Surrogate-model predictions

HfO2 (Pca21), Ba on Hf's site next to S on O's site / ML-estimated HSE06 / E_bind (neutral defects, positive = bound) 2.79 eV
silicon, Sb on a lattice site neighboring Cu in an interstitial position / estimated HSE06 / E_bind ((Sb_Si-Cu_i)^{0} formed from Sb_Si^{1+} + Cu_i^{0} + e⁻, positive = bound) 0.25 eV